## ThPu2O6 (space group P-3m1)
ML-DFT-r2SCAN results
bulk modulus K: 195 GPa